Estimates for ideal, clean interfaces

Task: estimate the surrogate r²SCAN+rVV10 result for PtSb(10-10) on top of Mo5Ge3(110).
Answer: work of separation 2.49 J/m²

Q: What does surrogate r²SCAN+rVV10 give for GaAs(110) on top of Sr2TiO4(001)?
A: The work of separation is 0.5 J/m².

Task: estimate the surrogate r²SCAN+rVV10 result for Fm-3m Co2MnGa(110) on P-43m Cu3TaTe4(100) (remark: this method failed a lab check: work of separation).
Answer: work of separation 1.33 J/m²

Task: estimate the surrogate r²SCAN+rVV10 result for TiH2(101) on top of TaSi2(10-10).
Answer: work of separation 2.5 J/m²

Q: What does surrogate r²SCAN+rVV10 give for Ta4AlC3(0001) on top of VRh3(100)?
A: The work of separation is 5.81 J/m².

Task: estimate the surrogate r²SCAN+rVV10 result for Pnma Ru2Si(010) on Fm-3m Co2MnSn(110).
Answer: work of separation 4.22 J/m²

Task: estimate the surrogate r²SCAN+rVV10 result for a Zn(0001)/BaWO4(101) stack (remark: this method failed a lab check: a work of adhesion's change between two substrates).
Answer: work of separation 0.36 J/m²

Task: estimate the surrogate r²SCAN+rVV10 result for TiB2(0001) on top of Cr(100).
Answer: work of separation 5.69 J/m²

Q: What does surrogate r²SCAN+rVV10 give for WC(10-11) on top of Sn(101)?
A: The work of separation is 2.65 J/m².

Task: estimate the surrogate r²SCAN+rVV10 result for a Ce(001)/MoN(10−11) stack (remark: this method has passed no lab check, and failed one on pairs that react).
Answer: work of separation 3.59 J/m²

Q: What does surrogate r²SCAN+rVV10 give for LaOF(001) on top of ScAuSn(100)?
A: The work of separation is 1.29 J/m².

Q: What does surrogate r²SCAN+rVV10 give for Mo3B2(110) on top of RbO(011) (remark: this method failed a lab check: work of separation)?
A: The work of separation is 0.73 J/m².

Task: estimate the surrogate r²SCAN+rVV10 result for MoGe2(101) on top of Er(10-10).
Answer: work of separation 3.69 J/m²

Task: estimate the surrogate r²SCAN+rVV10 result for a Cd(0001)/ScB2(10−11) stack (remark: this method has passed no lab check, and failed one on pairs that react).
Answer: work of separation 1.56 J/m²

Q: What does surrogate r²SCAN+rVV10 give for MgSb2O6(101) on top of LiZnN(110)?
A: The work of separation is 1.74 J/m².

Q: What does surrogate r²SCAN+rVV10 give for Li(111) on top of FeAl3Si2(110)?
A: The work of separation is 1.83 J/m².

Q: What does surrogate r²SCAN+rVV10 give for TiAl3(101) on top of PbS(111) (remark: this method failed a lab check: work of separation)?
A: The work of separation is 1.38 J/m².

Q: What does surrogate r²SCAN+rVV10 give for NbTe4(100) on top of NiSi(001)?
A: The work of separation is 0.95 J/m².

Q: What does surrogate r²SCAN+rVV10 give for LaInO3(100) on top of Ga2AsP(112) [zincblende (110)]?
A: The work of separation is 1.38 J/m².

Task: estimate the surrogate r²SCAN+rVV10 result for LaMg3(111) on top of AlTi4N3(0001).
Answer: work of separation 2.62 J/m²

Task: estimate the surrogate r²SCAN+rVV10 result for Fm-3m Au(110) on R-3m CuAlO2(01-12) (remark: this method failed a lab check: work of separation).
Answer: work of separation 1.03 J/m²

Q: What does surrogate r²SCAN+rVV10 give for NiCl2(0001) on top of Ba3MgNb2O9(0001)?
A: The work of separation is 0.44 J/m².

Q: What does surrogate r²SCAN+rVV10 give for F-43m ScNiSb(110) on I4/mmm Dy2O2Te(103)?
A: The work of separation is 1.14 J/m².

Task: estimate the surrogate r²SCAN+rVV10 result for I4/mcm CoSn2(110) on P63/mmc Ti(10-10).
Answer: work of separation 3.76 J/m²

Q: What does surrogate r²SCAN+rVV10 give for I-42d AgGaSe2(103) on P63/mmc MoTe2(0001)?
A: The work of separation is 0.25 J/m².

Q: What does surrogate r²SCAN+rVV10 give for Cu2SnTe3(121) on top of BaMoO3(111)?
A: The work of separation is 1.78 J/m².

Task: estimate the surrogate r²SCAN+rVV10 result for I4/mcm Hf2Si(101) on I4/mmm WSi2(101).
Answer: work of separation 3.87 J/m²

Task: estimate the surrogate r²SCAN+rVV10 result for a CuZn(110)/CaTiO3(001) stack (remark: this method failed a lab check: a work of adhesion's change between two substrates).
Answer: work of separation 0.87 J/m²

Task: estimate the surrogate r²SCAN+rVV10 result for P6/mmm LaGa2(0001) on R-3m RbNdO2(0001) (remark: this method failed a lab check: work of separation).
Answer: work of separation 0.72 J/m²

Task: estimate the surrogate r²SCAN+rVV10 result for ZnO(10-10) on top of CaCrO4(110).
Answer: work of separation 0.73 J/m²

Q: What does surrogate r²SCAN+rVV10 give for Co2Si(001) on top of ZnAl2S4(110) (remark: this method failed a lab check: work of separation)?
A: The work of separation is 1.71 J/m².

Q: What does surrogate r²SCAN+rVV10 give for an Ir(001)/N-terminated Ta2N(−12−11) stack (remark: this method has passed no lab check, and failed one on pairs that react)?
A: The work of separation is 5.09 J/m².